Estimates for ideal, clean interfaces

compound	theory	remark	work of separation [J/m²]
Ta2AlC(0001) grown on SrSe(100)	ML-r2SCAN+rVV10	this method failed a lab check: work of separation	1.2